Predictions of a model fitted to DFT for possibly hypothetical materials

monolayer InSe on Zn(0001)
functional: ML-r²SCAN+rVV10
unrelaxed work of separation W$_{sep}$: 0.3 J m⁻²

Cu$_{2}$HfGe in P$\bar{3}$m1
functional: ML-r2SCAN
rigidity modulus: 54 GPa

RuIr2Ni2 in I4/mmm
functional: ML-r2SCAN
predicted E$_{g}$: 0.0 eV

film of Al$_{3}$Sc (111) on diamond-structured C (111)
functional: ML-r²SCAN+rVV10
remark: this method failed a lab check
interfacial cleavage energy: 1.3 J m⁻²

Co$_{3}$P$_{2}$O$_{8}$ in Cmc2$_{1}$
functional: ML-r²SCAN+U and HSE06
electronic contribution to the dielectric constant: 3.1

KAlH$_{3}$ in Imm2
functional: ML-HSE06
predicted E$_{g}$: 3.3 eV

Ti$_{2}$Si$_{3}$S in C2/m, (001) surface
functional: ML-r²SCAN+D4
specific surface energy: 0.6 J m⁻²

Ru4ZnP2 in I4/mmm, (101) surface
functional: ML-r2SCAN
work function: 4.7 eV

Sr$_{9}$Ag$_{2}$Hg$_{4}$O$_{14}$ in C2/m
functional: ML-r2SCAN
r2SCAN high-frequency relative permittivity: 4.0

V$_{3}$Ir/β-Ga$_{2}$O$_{3}$ (100)
functional: ML-r²SCAN with HSE06 band edges
remark: this method failed a lab check
φ$_{Bn}$: 0.3 eV

Bi$_{3}$SbO$_{7}$ in Cmcm, carriers: both
functional: ML-HSE06 with spin-orbit coupling where it matters, over all directions
electron effective mass m*: 0.6 m_0

cubic FeSi (100)/tetragonal SrWO$_{4}$ (001)
functional: ML-r²SCAN+rVV10
remark: this method failed a lab check
work of separation (WoS): 1.0 J m⁻²

Fe6Cu2S in Fm-3m, (331) surface
functional: ML-r2SCAN
work function: 4.3 eV

ZnO in P4$_{2}$/mmc, (210) surface
functional: ML-r2SCAN
specific surface energy: 1.0 J m⁻²

amorphous SiO$_{2}$/HfO$_{2}$ interface modified by an oxide layer of 50 at.% Ho and 50 at.% P on a cation basis
functional: ML-r2SCAN
remark: a learned potential made the glass; this method failed a lab check; the HfO2 is largely crystalline
Vth change: -0.30 V

Na$_{3}$NbO$_{4}$ in P2/c, native O interstitial (O$_\text{i}$), growth conditions giving the lowest defect formation energy
functional: ML-r²SCAN with HSE06 band edges
remark: further charges may be stable
E$_{form}$ (E$_{F}$ at midgap): 2.2 eV

monolayer h-BN on VS2
functional: ML-r²SCAN+rVV10 with HSE06 band edges
remark: this method failed a lab check
φ$_{Bn}$: 4.0 eV

junction between GaAsSb (Sb fraction 0.4375) and GaAsSb (Sb fraction 0.5) on a (001) InP substrate
functional: ML-HSE06 + spin-orbit coupling
remark: this method failed a lab check
barrier height for electrons going from GaAs$_{0.5625}$Sb$_{0.4375}$ to GaAs$_{0.5}$Sb$_{0.5}$: 0.1 eV

Hf in P6$_{3}$/mmc, isolated Ga solute atom
functional: ML-r2SCAN
ΔH$_{sol}$ (elemental solute reference): -0.6 eV

Sn3SI3Br in P21/m
functional: ML-HSE06
electronic contribution to the dielectric constant: 6.8

mullite-type Bi$_{2}$Al$_{4}$O$_{9}$ (100) grown on tetragonal AlInP$_{2}$ (100) [zincblende (110)]
functional: ML-r²SCAN+rVV10 with HSE06 band edges
barrier height for holes going from Bi$_{2}$Al$_{4}$O$_{9}$ to AlInP$_{2}$: -1.7 eV

Ac$_{2}$TeF$_{4}$ in R$\bar{3}$m
functional: ML-r2SCAN
rigidity modulus: 40 GPa

Sr$_{4}$NiIn$_{3}$B$_{4}$N$_{4}$ in Pm
functional: ML-r2SCAN
K$_{0}$: 66 GPa

C$_{4}$H$_{8}$BNaO$_{4}$ in C2/c
functional: ML-optB86b-vdW
enthalpy of formation: -0.8 eV per atom

LiInN in P$\bar{6}$m2, (11$\bar{2}$2) surface, from the bulk band edges
functional: ML-HSE06
ionization energy: 4.1 eV

cubic CdTe (110) grown on cubic ZnSe (111)B, fit 2
functional: ML-r²SCAN+rVV10 with HSE06 band edges
barrier height for holes going from CdTe to ZnSe: 0.3 eV

Ta$_{4}$TiRe$_{3}$P$_{10}$N$_{3}$ in I$\bar{4}$m2
functional: ML-r2SCAN
predicted E$_{g}$: 0.0 eV

WB$_{2}$/In$_{2}$AsP (001)
functional: ML-r2SCAN
interfacial energy per unit area (γ$_{int}$): 1.7 J m⁻²

film of La (001) on LiTaO$_{3}$ (10$\bar{1}$0)
functional: ML-r²SCAN+rVV10
remark: this method failed a lab check
interfacial cleavage energy: 1.8 J m⁻²

Sc$_{2}$Ni$_{3}$Si$_{5}$ in Ibam, (130) surface
functional: ML-r2SCAN
work function: 4.3 eV

ML PdSe$_{2}$/NiSi$_{2}$ (111) interface
functional: ML-r²SCAN+rVV10
unrelaxed work of separation W$_{sep}$: 1.8 J m⁻²

Lu2Ga9Fe6Rh3O30 in R3m
functional: ML-r²SCAN+U
rigidity modulus: 80 GPa